Formula & Symmetry & Functional & ħω_p,min [eV] \\
\hline
tetragonal Ni$_3$PdSr & I4mm, no. 107 & ML-r2SCAN & 3.14 \\